Task: estimate the ML-GW (G0W0 from r2SCAN) result for CaZnOSe (space group #186).
Answer: estimated least direct gap with spin-orbit coupling 3.75 eV

Task: estimate the ML-DFT-r2SCAN result for SrPd6Ca6 (space group Immm).
Answer: least unscreened plasma energy over polarisations 3.19 eV

Task: estimate the ML-DFT-r2SCAN result for Sc₃RhCu₈ (space group #156).
Answer: cohesive energy 4.36 eV/atom

Task: estimate the ML-r2SCAN shifted to the HSE06 gap result for Li₆SrZrF₁₂ (space group #141).
Answer: refractive index at 589 nm (along c) 1.44

Task: estimate the ML-DFT-r2SCAN result for AgBa2AlTe4 (space group I-42m).
Answer: electron density of states mass 0.43 m_e

Q: What does ML-r2SCAN+rVV10 give for Ti₂PdTe₅ (space group #38)?
A: The interband ε2 (0.5 eV) is 22.9.

Q: What does ML-r2SCAN with HSE06 band edges give for silicon replacing yttrium in InY₃N₄ (space group #8) (remark: further charges may be stable)?
A: The transition level below conduction band (+1/0) is 0.00 eV.

Task: estimate the ML-DFT-r2SCAN result for La₁₀Zr₃Sb₆Pb₃ (space group #115).
Answer: elastic constant (C44) 28.7 GPa

Task: estimate the ML-DFT-r2SCAN result for Bi3Sb3As8Au8 (space group P-1).
Answer: elastic constant (C33) 91 GPa

Task: estimate the ML-r2SCAN+rVV10 result for CsRbNaSb (space group #164).
Answer: electron mass (along c) 0.191 m_e

Q: What does ML-DFT-r2SCAN give for Cs₂SrCaCl₆ (space group #225)?
A: The r2SCAN gap without the coupling is 6.05 eV.

Q: What does ML-r2SCAN+rVV10 give for Cs₂HgSnS₄ (space group #12)?
A: The distance to the next valence band is 0.008 eV.

Task: estimate the ML-r2SCAN with HSE06 band edges result for sulfur replacing arsenic in RhAs₂ (rhodium diarsenide) (space group #14) (in the growth that favours it most) (remark: further charges may be stable).
Answer: formation energy with Fermi level at valence band top (charge 0) 0.66 eV

Task: estimate the ML-DFT-r2SCAN result for Ca₃TiO₅ (space group #2).
Answer: vibrational free energy (1000 K) -221 meV/atom

Q: What does ML-r2SCAN + spin-orbit coupling give for C₄H₈ClN₅ (space group #2)?
A: The conduction spin splitting coefficient α is 0.0000 eV Å.

Q: What does ML-DFT-r2SCAN give for Ti₃Al₆CrNi₁₂W (space group #8)?
A: The width of hyperbolic range is 0.000 eV.